{"compound": "Sc4HfN(103) surface", "space_group": "Imma", "method": "ML-DFT (r2SCAN)", "work function Φ [eV]": 3.39}
{"compound": "MgScO(BO3)", "space_group": "Pnma", "system": "(001) facet", "method": "an ML model of the study of adsorption in HSE06+D4 (starting from r2SCAN's structures)", "oxygen adsorption energy E_ads at the HSE06-D4 level [eV]": 2.92}
{"compound": "CoF2", "space_group": "P4_2/nmc", "method": "ML-r2SCAN0", "predicted Eg [eV]": 6.57}
{"compound": "film of LiCl(100) [Fm-3m] on CdSe(10-10) [P6_3mc], fit 2", "method": "ML-r2SCAN+rVV10", "remark": "this method failed a lab check", "work of separation (WoS) [J m⁻²]": 0.20}
{"compound": "CaIn8Ni3O16", "space_group": "R-3m", "method": "ML-r2SCAN+rVV10", "bulk modulus K [GPa]": 164}
{"compound": "ordered Ba0.5Ca0.5LaOF3", "space_group": "P4mm", "method": "ML-r2SCANh", "static dielectric constant κ": 14.3}
{"compound": "ScW2SnC2(10-10) surface", "space_group": "P6_3/mmc", "method": "ML-DFT (r2SCAN)", "work function Φ [eV]": 3.82}
{"compound": "Mg2La on InAlAs2(001)", "method": "ML-r2SCAN with HSE06 band edges", "remark": "this method failed a lab check", "φBn [eV]": 0.15}
{"compound": "Hg2Ge2AsP3", "space_group": "C2", "system": "interstitial H", "method": "an ML model of the study of a defect (r2SCAN, against HSE06's band edges)", "remark": "further charges may be stable", "energy of formation of the defect with the Fermi energy at the gap centre, in the growth limit that favours it [eV]": 1.01}
{"compound": "Cs2NaAl3F12", "space_group": "R-3m", "system": "F vacancy, in the growth that favours it most", "method": "ML-r2SCAN with HSE06 band edges", "remark": "further charges may be stable", "defect formation energy with EF halfway between the VBM and CBM [eV]": -1.02}
{"compound": "BaCa14La(111) surface", "space_group": "P4/mmm", "method": "an ML model of the study of adsorption in HSE06 (starting from r2SCAN's structures)", "E_ads of CO (HSE06) [eV]": -1.83}
{"compound": "ZnxCd1−xS (x = 0.6875)–GaAs heterointerface, coherently strained to (001)-oriented AlAs", "method": "ML-HSE06 with spin–orbit coupling", "remark": "this method failed a lab check", "conduction band offset ΔEc (positive if lower in Zn0.6875Cd0.3125S) [eV]": 0.07}
{"compound": "Zr", "space_group": "Im-3m", "system": "dilute-limit Co incorporation", "method": "ML-DFT (r2SCAN)", "heat of solution with respect to the pure elemental solute [eV]": 0.60}
{"compound": "K2Sr4La2BiRu2O16", "space_group": "C2/m", "method": "ML-DFT (r2SCAN)", "predicted Eg [eV]": 0.00}
{"compound": "InAs1−xPx (x = 0.1875)–In0.8125Al0.0625Ga0.125As heterointerface, coherently strained to (001)-oriented GaSb", "method": "ML-HSE06 with spin–orbit coupling", "remark": "this method failed a lab check", "conduction band offset ΔEc (positive if lower in InAs0.8125P0.1875) [eV]": -0.01}